Estimated by a model fitted to DFT

When W diffusing interstitially in wurtzite beryllia (charge state +6) is calculated with estimated DFT (r2SCAN), the migration barrier is 3.8 eV.
We ran ML-estimated hybrid DFT (HSE06) on the Ag-Mg pair (Ag_Al–Mg_Al) in rhombohedral perovskite lanthanum aluminum oxide and found that its binding energy (energy cost of separating the pair) for Ag_Al (q = 0) + Mg_Al (q = -1) → (Ag_Al-Mg_Al) (q = -1) is 0.23 eV.
We ran surrogate hybrid DFT (HSE06) on Ga on As's site next to P on As's site in zinc-blende GaAs (F-43m) (remark: shallow levels aren't counted) and found that its (−/2−) charge transition level above the VBM is 0.78 eV.
We ran ML-estimated hybrid DFT (HSE06) on the Mg-Si pair (Mg_Si–Si_O) in α-quartz silicon dioxide (remark: shallow levels aren't counted) and found that its (2−/3−) charge transition level above the VBM is 6.91 eV.
We ran ML-hybrid DFT (HSE06) on Ge on Zr's site next to In on Zr's site in monoclinic ZrO2 (P21/c) (remark: shallow levels aren't counted) and found that its (−/3−) charge transition level above the VBM is 3.89 eV.
When diffusion of the Ge_B-Vac_B complex in zinc-blende boron monoarsenide (charge state 0) is calculated with ML-DFT (r2SCAN), the migration barrier is 3.91 eV.
We ran estimated hybrid DFT (HSE06) on the O-vacancy pair (O_Si–Vac_Si) in zinc-blende Si0.5Ge0.5 (an ordered alloy) (remark: shallow levels aren't counted) and found that its acceptor ionization energy (0/−) is 0.61 eV.
We ran ML-estimated hybrid DFT (HSE06) on As diffusing interstitially in zircon-type ZrSiO4 (charge state 0) and found that its migration barrier is 0.58 eV.
We ran estimated DFT (r2SCAN) on C migration by the interstitial mechanism in GeO2 (P42/mnm) (rutile, charge +2) and found that its migration barrier is 1.69 eV.
We ran estimated hybrid DFT (HSE06) on Zn on C's site next to interstitial O in 4H-SiC (P63mc) and found that its binding energy (energy cost of separating the pair) for Zn_C (q = 0) + O_i (q = 0) → (Zn_C-O_i) (q = 0) is 1.6 eV.
When the vacancy-Li pair (Vac_O–Li_i) in hexagonal lanthanum(III) oxide is calculated with ML-estimated hybrid DFT (HSE06), the binding energy (energy cost of separating the pair) for Vac_O (q = +1) + Li_i (q = +1) → (Vac_O-Li_i) (q = +2) is -0.06 eV.
We ran ML-estimated hybrid DFT (HSE06) on Ta diffusing interstitially in orthorhombic yttrium trifluoride (charge state +2) and found that its migration barrier is 1.72 eV.
We ran ML-hybrid DFT (HSE06) on In on Zr's site next to Sc on Hf's site in HfZrO4 (Pc) (an ordered alloy) (remark: shallow levels aren't counted) and found that its (0/2−) charge transition level below the CBM is 4.42 eV.
When P on Hf's site next to Si on Hf's site in HfO2 (Pca21) is calculated with surrogate hybrid DFT (HSE06) (remark: shallow levels aren't counted), the (+/−) charge transition level above the VBM is 4.22 eV.
When P on N's site next to Sn on Ga's site in wurtzite GaN (P63mc) is calculated with estimated hybrid DFT (HSE06), the binding energy (energy cost of separating the pair) for P_N (q = 0) + Sn_Ga (q = +1) → (P_N-Sn_Ga) (q = +1) is -0.06 eV.
We ran surrogate hybrid DFT (HSE06) on the Se-Ti pair (Se_O–Ti_Y) in bixbyite yttrium(III) oxide (remark: shallow levels aren't counted) and found that its (+/0) charge transition level above the VBM is 3.79 eV.